Approximate values from a learned model for possibly hypothetical materials (not calculations)

When the SiS$_{2}$ (110) surface [Imma] is calculated with ML-r2SCAN+rVV10, the γ$_{surf}$ is 0.10 J/m2.

We ran ML-r2SCAN meta-GGA on Mg$_{2}$Co$_{2}$Ge [P3m1] and found that its compression modulus is 87 GPa.

We ran ML-r2SCAN meta-GGA on the TmZr$_{2}$N$_{3}$ (110) surface [I4/mmm] and found that its γ$_{surf}$ is 1.48 J/m2.

When cubic Ge(110) on SnSe(010) (Cmcm) is calculated with ML-r2SCAN+rVV10 with HSE06 band edges, the valence band discontinuity ΔE$_{v}$ (positive if higher in Ge) is 0.30 eV.

We ran ML-r2SCAN+rVV10 on ordered La$_{3}$BiTe$_{1.2}$S$_{1.8}$ [P$\bar{1}$] and found that its formation energy is -1.98 eV per atom.

We ran ML-r2SCAN+rVV10 on K$_{2}$LaAcTe$_{4}$ [P2/m] (temperature: 300) and found that its isotropic average of the lattice thermal conductivity tensor at room temperature without isotopic disorder (phonon Boltzmann equation, r2SCAN meta-GGA) is 2.05 W/m-K.

When amorphous Ga85Al15 oxide is calculated with ML-r2SCAN with HSE06's shift (remark: a learned potential made the glass; this method failed a lab check), the predicted optical band gap (Tauc) is 3.50 eV.

When a-Te$_{55}$Ge$_{25}$Zr$_{20}$ is calculated with ML-r2SCAN+rVV10 (remark: a learned potential made the glass), the mass density is 5.48 g/cm^3.

When SnCl$_{2}$ [P$\bar{3}$m1] is calculated with ML-HSE06 hybrid DFT, the high-frequency dielectric constant ε$_{∞}$ is 4.23.

When the interface between Ni(001) and C40-structured TaSi$_{2}$(11$\bar{2}$1) is calculated with ML-r2SCAN+rVV10 (remark: this method failed a lab check), the interfacial cleavage energy is 4.66 J/m2.

We ran ML-HSE06 hybrid DFT on K$_{2}$UOS$_{3}$ [Immm] and found that its predicted band gap is 1.69 eV.

We ran ML-r2SCAN+rVV10 with HSE06 band edges on the interface between Ag(001) and wurtzite-structured BeO(10$\bar{1}$0) and found that its electron injection barrier is 5.08 eV.

We ran ML-r2SCAN0 on ordered Sr$_{0.5}$Ca$_{0.5}$Al$_{2}$O$_{4}$ [Imm2] and found that its high-frequency dielectric constant ε$_{∞}$ is 2.67.

We ran ML-r2SCAN+rVV10 with HSE06 band edges on Fm-3m RbI(100) on P-4m2 AlGaAs2(001) [zincblende (100)] and found that its valence band discontinuity ΔE$_{v}$ (positive if higher in RbI) is -1.84 eV.

We ran ML-r2SCAN meta-GGA on a-SiO$_{2}$-Ta$_{2}$O$_{5}$ (molar ratio 67.5:32.5) (remark: a learned potential made the glass) and found that its energy of formation (E$_{form}$) is -2.92 eV per atom.

We ran ML-r2SCAN meta-GGA on the (210) surface of YPt [Pnma] and found that its γ$_{surf}$ is 1.17 J/m2.

We ran ML-r2SCAN meta-GGA on Cs2PbS2 [C2/c] and found that its formation energy is -1.08 eV per atom.

We ran ML-r2SCAN meta-GGA on the BaCuGe (010) surface [Pnma] and found that its γ$_{surf}$ is 0.66 J/m2.

We ran ML-r2SCAN+rVV10 on InGaSe [C2/m] and found that its shear modulus of elasticity is 16.5 GPa.

When the TlNaS$_{2}$ (100) surface [Fd$\bar{3}$m] is calculated with ML-r2SCAN meta-GGA, the valence band maximum below the vacuum level is 5.49 eV.

When NbFeAs [P63mc] is calculated with ML-r2SCAN meta-GGA, the Drude plasma frequency is 1.46 eV.

When Si on P's site in GaP [P63mc] is calculated with ML-r2SCAN with HSE06 band edges (remark: further charges may be stable), the transition level ε(0/-) measured from the VBM is 0.12 eV.

We ran ML-r2SCAN meta-GGA on crystalline Zr$_{3}$Hf/a-SiO$_{2}$ (remark: a learned potential made the glass; this method failed a lab check) and found that its effective workfunction Φ$_{eff}$ is 3.63 eV.

When the (2-1-13) surface of YBi2 [R-3] is calculated with ML-r2SCAN meta-GGA, the electron work function is 4.09 eV.